Calculated results with some random noise added

{"compound": "cubic yttrium oxide", "space_group": "#206", "system": "Hf_Y-F_O complex", "method": "approximate HSE06 hybrid DFT", "transition level below conduction band (-1/-2) [eV]": -0.09}